A machine-learned model estimated all of the following values to approximate the stated functional; they are not calculations or measurements. Some random noise has been added.

According to estimated DFT-HSE06, the neutral binding energy (referenced to the two isolated neutral defects, positive if pairing is favoured) for the 1NN complex of Ta on the W sublattice with the Sb-on-S substitution in monolayer WS₂ equals 0.9 eV.
In estimated DFT-HSE06, the binding energy of the complex (positive means attraction) for neutral pair from neutral constituents associated with the Va_{In}-N_{i} associate in zinc blende InP is about 1.90 eV.
We consider the scandium-lithium pair (Sc(Al)–Liᵢ) in aluminium arsenide, for which the estimated DFT-HSE06 Eb for neutral pair from neutral constituents (energy cost of separating the pair) is 0.7 eV.
Estimated DFT-HSE06 predicts the neutral-pair binding energy (positive when the pair is more stable than its separate neutral parts) for the first-neighbour pair formed by the Au_Te substitutional defect and an extra H atom on the monolayer in monolayer MoTe₂ to be 1.4 eV.
At the estimated DFT-HSE06 level, the E<sub>b</sub> for neutral defects (isolated defects minus complex) for Zr-site Au next to an O monovacancy in baddeleyite (zirconia) is 5.6 eV.
Using estimated DFT-HSE06, we find that the complex binding energy (energy cost of separating the pair) for neutral pair from neutral constituents for a defect pair of Ni replacing Zn and Si replacing O in ZnO (zinc oxide) is 4.4 eV.
The estimated DFT-HSE06 prediction for the binding energy of the complex (> 0 is attractive) for neutral defects of a calcium-on-silicon substitution complexed with an interstitial titanium atom (Ca_{Si}–Tiᵢ) in 3C-carborundum is 3.6 eV.
In estimated DFT-HSE06, the binding energy (positive if they attract) (between neutral defects) associated with P on O's site next to Pd on Al's site in theta-Al2O3 (C2/m) is 1.5 eV.
In the case of a complex of an interstitial Na atom and C on the Al site in wurtzite AlN, the pairing energy (neutral defects, positive = bound) from estimated DFT-HSE06 is 2.1 eV.
Our estimated DFT-HSE06 estimate of the Eb (isolated defects minus complex) for neutral pair from neutral constituents for substitutional Fe on the Sn site neighboring substitutional Bi on the O site in tetragonal SnO is 1.1 eV.
The estimated DFT-HSE06 binding energy (energy cost of separating the pair) for neutral pair from neutral constituents for Bi on Hf's site next to Si on Hf's site in monoclinic HfO2 (P21/c) is 0.4 eV.
Note on Au on La's site next to interstitial W in hexagonal La2O3 (P-3m1): binding energy of the complex (neutral defects, positive = bound) with estimated DFT-HSE06 is about 6.52 eV.
Estimated DFT-HSE06 puts the binding energy (positive if they attract) (between neutral defects) for a vacancy of B next to Ni on B's site in cubic BAs (F-43m) at 2.3 eV.
The table lists the estimated DFT-HSE06 pairing energy (neutral pair from neutral constituents, energy cost of separating the pair) for the (C_O–Ag_Sr) defect complex in tetragonal SrTiO3 as 0.5 eV.
For the binding energy (neutral defects, isolated defects minus complex) for In incorporated on the Sc sublattice next to Pt incorporated on the Sc sublattice (InSc–PtSc) in cubic Sc$_{2}$O$_{3}$ (Ia$\bar{3}$, #206), the estimated DFT-HSE06 value is 0.4 eV.
In the estimated DFT-HSE06 description of a complex of a Cr interstitial defect and a Ti interstitial defect (Cr_i–Ti_i) in zinc-blende aluminum arsenide (F-43m), the binding energy E_b (positive means attraction) for neutral defects is 1.4 eV.
